Machine-learning estimates, not calculations

We ran ML-predicted r2SCAN+rVV10 on Fm-3m YB12(100) on F-43m ZnS(110) (remark: this method failed a lab check: work of separation) and found that its interface separation energy is 1.01 J m-2.
We ran ML-predicted r2SCAN+rVV10 on the hexagonal Re(0001)/tetragonal Ca<sub>4</sub>As<sub>2</sub>O(001) interface (remark: this method failed a lab check: work of separation) and found that its interface separation energy is 1.5 J m-2.
When the tetragonal Ti<sub>3</sub>Ge(101)/hexagonal Ti(10-11) interface is calculated with ML-predicted r2SCAN+rVV10, the interface separation energy is 3.91 J m-2.
When the rhombohedral PtTe(0001)/tetragonal CdSiAs<sub>2</sub>(110) interface is calculated with ML-predicted r2SCAN+rVV10 (remark: this method failed a lab check: work of separation), the interface separation energy is 0.33 J m-2.